AgZnInSe3 (R3) by ML-DD-RSH-CAM with spin-orbit coupling → estimated energy band gap 1.57 eV
K2NpTe4Y (P2/m) by ML-DFT-HSE06 → estimated energy band gap 1.59 eV
H6NiRb3 (Fm-3m) by ML-DFT-HSE06 → estimated energy band gap 0.00 eV
Cl6I3Tl (P-1) by ML-DFT-HSE06 → estimated energy band gap 2.45 eV
Cl8FrGa2In (P-3) by ML-DFT-HSE06 → estimated energy band gap 4.63 eV
BaLa2S4 (Pnma) by ML-DFT-HSE06 → estimated energy band gap 2.73 eV
C18H14INO3 (P21) by ML-DFT-HSE06 → estimated energy band gap 3.68 eV
Ga2Pd2O7 (P2/m) by ML-DFT-HSE06 → estimated energy band gap 2.31 eV
CaK2Se2 (R-3m) by ML-DFT-HSE06 → estimated energy band gap 3.10 eV
C12Ho8Rh5 (C2/m) by ML-DFT-HSE06 (remark: 4f levels left out) → estimated energy band gap 0.00 eV
BiSn4S5 (I4) by ML-DFT-HSE06 → estimated energy band gap 0.00 eV
O9PtSr3Ti2 (P-3c1) by ML-DFT-HSE06 → estimated energy band gap 3.06 eV